crystal; space group; system; method; remark; trap level Et − Ev (0/-) [eV]
Rb₂S₂; P6̄2m; P atom occupying a S lattice site; ML-r²SCAN+rVV10 with HSE06 band edges; further charges may be stable; 1.9
GaIn₄S₈Si; Cc; vacancy on the In sublattice; ML-r²SCAN+rVV10 with HSE06 band edges; further charges may be stable; 0.4
O₃Sc₂; Ia3̄; F atom occupying an O lattice site; ML-HSE06; further charges may be stable; 5.5
FeGeNa₂S₄; I4̄; vacancy on the Fe sublattice; ML-r²SCAN with HSE06 band edges; further charges may be stable; 1.4
AlN; P4₂/mnm; O atom occupying a N lattice site; ML-r²SCAN with HSE06 band edges; further charges may be stable; 5.0
CrO₃; Ama2; vacancy on the Cr sublattice; ML-r²SCAN+rVV10 with HSE06 band edges; further charges may be stable; 2.3
Au₂BaGeS₄; C222₁; Au on the Ba site; ML-HSE06; further charges may be stable; 0.1
LuO₄Ta; C2/c; vacancy on the Ta sublattice; ML-HSE06; further charges may be stable; 2.0
Ba₂GaH₂O₁₃U₃; P2₁/m; native U interstitial; ML-DD-RSH-CAM; further charges may be stable; 4.3
ordered GaAs₀.₈₇₅P₀.₁₂₅; F4̄3m; Zn atom occupying a Ga lattice site; ML-r²SCAN with HSE06 band edges; further charges may be stable; 0.0
AlGeO₃; P3̄1m; Br atom occupying an O lattice site; ML-r²SCAN with HSE06 band edges; further charges may be stable; 3.9
CuGaMg₂S₄; I4̄2m; C atom occupying a S lattice site; ML-DD-RSH-CAM; further charges may be stable; 2.7
O₆ScY₃; R3̄; N atom occupying an O lattice site; ML-r²SCAN with HSE06 band edges; further charges may be stable; 2.4
Ag4CdSi2Te7; Cc; Si vacancy; ML-r²SCAN with HSE06 band edges; further charges may be stable; 0.6
Cu₄Na₂S₃; C2/m; vacancy on the Cu sublattice; ML-r²SCAN with HSE06 band edges; further charges may be stable; 0.0
LaO₄Ta; C2/c; native Ta interstitial; ML-r²SCAN with HSE06 band edges; further charges may be stable; 4.7
AgBi₂S₆SrY; Pna2₁; vacancy on the S sublattice; ML-HSE06; further charges may be stable; 1.7
K2SbAs7H6O24; P1; C on As's site; ML-HSE06; further charges may be stable; 1.7
AgCuSiTe₄Zn; I4̄; Al atom occupying a Si lattice site; ML-HSE06; further charges may be stable; 0.0
AsBaFMg; P4/nmm; Cu atom occupying a Mg lattice site; ML-r²SCAN with HSE06 band edges; further charges may be stable; 0.6
AlTaO4; P21/c; interstitial Ta; ML-DD-RSH-CAM; further charges may be stable; 4.9
HgBeSe2; Pna21; Ni on Hg's site; ML-HSE06; further charges may be stable; 1.5
TbSF; P4/nmm; Mg on Tb's site; ML-r²SCAN with HSE06 band edges; "further charges may be stable; 4f levels left out"; 0.3
HgLa₂O₇Si₂; P1̄; N atom occupying an O lattice site; ML-HSE06; further charges may be stable; 0.8
orthorhombic As₂O₅; -; vacancy on the O sublattice; ML-HSE06; further charges may be stable; 3.2
Au₂CaO₄; I4₁/a; N atom occupying an O lattice site; ML-DD-RSH-CAM; further charges may be stable; 3.2
Cd₄S₂SeTe; I4̄2m; Co atom occupying a Cd lattice site; ML-HSE06; further charges may be stable; 1.9
BaGa₂O₈Si₂; C2/c; B atom occupying a Si lattice site; ML-r²SCAN with HSE06 band edges; further charges may be stable; 2.3
Ag6Mn3As4S12; R3; Co on Mn's site; ML-r²SCAN with HSE06 band edges; further charges may be stable; 1.4
HfS₃; Cmcm; N atom occupying a S lattice site; ML-r²SCAN+rVV10 with HSE06 band edges; further charges may be stable; 1.0
TiGeMo2O8; I41/amd; Br on O's site; ML-HSE06; further charges may be stable; 2.4
CdIn2S4; Cccm; In on Cd's site; ML-r²SCAN with HSE06 band edges; further charges may be stable; 2.3